Rough figures, taken from calculations and perturbed at random

When Ni diffusing interstitially in TiO2 (titanium(IV) oxide) [I41/amd] (anatase, charge state +2, unpaired electrons: 2) is calculated with approximate HSE06 hybrid DFT, the 3D migration barrier is 0.4 eV.

When Ag migration by the interstitial mechanism in GeO2 [P3121] (α-quartz, charge +1) is calculated with approximate r2SCAN meta-GGA, the migration barrier E_m in the [0 0 1] direction is 0.55 eV.

When P migration by the interstitial mechanism in SiC [P63mc] (4H, charge +3) is calculated with approximate HSE06 hybrid DFT, the migration barrier in the (0 0 1) plane is 1.49 eV.

When Ta diffusing interstitially in BN (boron nitride) [P63/mmc] (hexagonal, charge state +2, unpaired electrons: 3) is calculated with approximate r2SCAN meta-GGA, the migration barrier in the (0 0 1) plane is 1.7 eV.